Rough figures, taken from calculations and perturbed at random

h-BN (P6_3/mmc), boron-beryllium pair (B_N–Be_B) | approximate HSE06 hybrid DFT (remark: B_N–Be_B(+1) may not be converged; B_N(+1) may not be converged) | association energy (B_N^{+1} + Be_B^{0} -> (B_N-Be_B)^{+1}, > 0 is attractive) 3.58 eV
ZrO2 (P2_1/c), Ta_i diffusion, monoclinic, 2+ charge state, unpaired electrons: 1 | approximate HSE06 hybrid DFT | migration energy along [1 0 1] 2.37 eV
corundum (Al2O3), calcium-hafnium pair (Ca_Al–Hf_Al) | approximate HSE06 hybrid DFT | (-2/-1) CTL above the VBM 7.36 eV
GaN, phosphorus-phosphorus pair (P_N–P_N) | approximate HSE06 hybrid DFT | association energy (P_N^{+1} + P_N^{+1} -> (P_N-P_N)^{+2}, > 0 is attractive) 1.32 eV
hexagonal La2O3, hafnium-hafnium pair (Hf_La–Hf_La) | approximate HSE06 hybrid DFT | association energy (Fermi level in the middle of the gap, > 0 is attractive) 0.49 eV
zircon-type HfSiO4, fluorine-lanthanum pair (F_O–La_Hf) | approximate HSE06 hybrid DFT (remark: the host may rearrange around F_O–La_Hf(-2); the host may rearrange around F_O(-1)) | association energy (F_O^{-1} + La_Hf^{-1} -> (F_O-La_Hf)^{-2}, > 0 is attractive) 0.2 eV
alpha-quartz GeO2, aluminum-vacancy pair (Al_Ge–V_O) | approximate HSE06 hybrid DFT (remark: a lower state of Al_Ge–v_O(+2) may be missing) | (+1/+2) CTL above the VBM 0.74 eV
AlN, P_i diffusion, 1- charge state | approximate r2SCAN meta-GGA | energy barrier for three-dimensional migration 1.14 eV
GaP, oxygen at the phosphorus position (O_P) | approximate HSE06 hybrid DFT | acceptor ionization energy (-1/0) 1.6 eV
Y3Al5O12 (Ia-3d), Ti_i diffusion, garnet, 2+ charge state, unpaired electrons: 2 | approximate r2SCAN meta-GGA | energy barrier for three-dimensional migration 0.71 eV
β-Ga2O3, hafnium-vacancy pair (Hf_Ga–V_Ga) | approximate HSE06 hybrid DFT (remark: the host may rearrange around Hf_Ga–v_Ga(+1); Hf_Ga–v_Ga can rearrange into a lower defect) | (0/+1) CTL above the VBM 0.46 eV
Si2N2O (Cmc2_1), carbon-carbon pair (C_N–C_N) | approximate HSE06 hybrid DFT | association energy (C_N^{0} + C_N^{0} -> (C_N-C_N)^{0}, > 0 is attractive) -0.2 eV
monoclinic HfO2 (P2_1/c), nitrogen-silicon pair (N_O–Si_Hf) | approximate HSE06 hybrid DFT | (+2/+3) CTL above the VBM 2.25 eV
diamond cubic Si (Fd-3m), Au on Si's site next to Ge on Si's site | approximate HSE06 hybrid DFT | association energy (Au_Si^{0} + Ge_Si^{0} -> (Au_Si-Ge_Si)^{0}, > 0 is attractive) 0.26 eV
beta-Si3N4, oxygen-oxygen pair (O_N–O_i) | approximate HSE06 hybrid DFT | association energy (O_N^{+1} + O_i^{-1} -> (O_N-O_i)^{0}, > 0 is attractive) 2.09 eV
rhombohedral LaAlO3 (R-3c), Mg on Al's site next to a vacancy of Al | approximate HSE06 hybrid DFT | (-4/-2) CTL above the VBM 1.71 eV
SiC (P6_3mc), Na_i diffusion, 4H, 1+ charge state | approximate r2SCAN meta-GGA | migration barrier within the (0 0 1) plane 3.42 eV
Sc2O3 (Ia-3), Hf_i diffusion, bixbyite, 4+ charge state | approximate HSE06 hybrid DFT (remark: In r2SCAN another form that isn't compact lies up to 0.1 eV below the one that the barrier counts from) | energy barrier for three-dimensional migration 2.36 eV
c-In2O3, fluorine-molybdenum pair (F_O–Mo_In) | approximate HSE06 hybrid DFT | association energy (F_O^{+1} + Mo_In^{+1} -> (F_O-Mo_In)^{+2}, > 0 is attractive) -0.05 eV
2H-WSe2 (P63/mmc), Mo on W's site next to a vacancy of Se | approximate HSE06 hybrid DFT | association energy (Mo_W^{0} + V_Se^{-1} -> (Mo_W-V_Se)^{-1}, > 0 is attractive) 0.37 eV
antiferrodistortive SrTiO3, fluorine-vacancy pair (F_O–V_O) | approximate HSE06 hybrid DFT (remark: sensitive to the host's soft mode; the perfect host can distort, which the reference lacks) | association energy (F_O^{+1} + V_O^{+2} -> (F_O-V_O)^{+3}, > 0 is attractive) -0.46 eV
ordered Hf0.5Zr0.5O2 (Pc), tungsten-yttrium pair (W_Hf–Y_Hf), ordered alloy | approximate HSE06 hybrid DFT | association energy (Fermi level in the middle of the gap, > 0 is attractive) 0.4 eV
alpha-quartz SiO2 (P3_221), hafnium-magnesium pair (Hf_Si–Mg_Si) | approximate HSE06 hybrid DFT | (-2/-1) CTL above the VBM 4.31 eV
MoS2 (P6_3/mmc), B_i diffusion, bulk 2H, 1- charge state | approximate r2SCAN meta-GGA | migration barrier within the (0 0 1) plane 1.14 eV